ML estimates for real and hypothetical materials (not calculations).

According to ML-DFT-r2SCAN, cadmium gallate (P4̄2m, No. 111) has an electronic permittivity of 3.79.
According to ML-r2SCAN and r2SCAN+rVV10, TlHS4 (P-1) has an electronic permittivity of 5.52.
At the ML-DFT-HSE06 level, AgGaSiS₄ (I4̄, No. 82) shows an electronic permittivity of 5.21.
According to ML-DFT-r2SCAN, Tb(HGeO2)3 (R3m) has an electronic permittivity of 3.30.
At the ML-r2SCAN+rVV10 and HSE06 level, Y₆Sc₁₂GeSe₂₈ (Ibca, No. 73) shows an electronic permittivity of 7.51.
According to ML-DFT-HSE06, Ba₂Bi₂O₂Se₃ (C2/m, No. 12) has an electronic permittivity of 7.89.
According to ML-HSE06, on the structure from r2SCAN, lanthanum scandate (P6̄, No. 174) has an electronic permittivity of 4.16.
According to ML-DFT-HSE06, Ba₈GaRh₇F₄₀ (P1̄, No. 2) has an electronic permittivity of 2.69.
At the ML-DFT-HSE06 level, tellurium disulfide (P1, No. 1) shows an electronic permittivity of 7.15.
At the ML-r2SCAN and r2SCAN+rVV10 level, Sr3(BO3)P (P63/mmc) shows an electronic permittivity of 4.39.
According to ML-DFT-r2SCAN, ScSbO₄ (Cmcm, No. 63) has an electronic permittivity of 3.96.
According to ML-DFT-HSE06, LiBaHfSbO6 (P42/mmc) has an electronic permittivity of 3.82.
At the ML-PBE0 level, cobalt aluminum oxide (Fd3̄m, No. 227) shows an electronic permittivity of 3.28.
According to ML-HSE06, on the structure from r2SCAN+U, Ni₅O₂(AsO₄)₂ (P1̄, No. 2) has an electronic permittivity in HSE06 of 3.80.
At the ML-DFT-r2SCAN level, RbTlCr₂O₈ (P3̄, No. 147) shows an electronic permittivity of 3.48.
At the ML-DFT-r2SCAN level, TlGa₃Sb₄ (P1̄, No. 2) shows an electronic permittivity by r2SCAN of 18.9.
At the ML-DFT-r2SCAN level, TaAlIn₇Cl₂O₁₃ (P1̄, No. 2) shows an electronic permittivity of 4.78.
According to ML-r2SCAN+U and HSE06, ZnFe2O4 (I41/amd) has an electronic permittivity of 4.81.
According to ML-r2SCAN and r2SCAN+rVV10, selenium hexafluoride (R3̄, No. 148) has an electronic permittivity of 2.02.
According to ML-DFT-r2SCAN, LaTa₂NbN₆ (P2/c, No. 13) has an electronic permittivity by r2SCAN of 10.4.
According to ML-DFT-HSE06, Ge16H14MnTe6S4 (P-1) has an electronic permittivity of 8.7.
According to ML-HSE06, on the structure from r2SCAN+U, WAs₂O₇ (P1, No. 1) has an electronic permittivity in HSE06 of 3.57.
At the ML-r2SCANh level, Tl2Ge2O7 (C2/m) shows an electronic permittivity of 4.08.
At the ML-DFT-HSE06 level, Ra₃MnO₅ (I4/mcm, No. 140) shows an electronic permittivity of 4.06.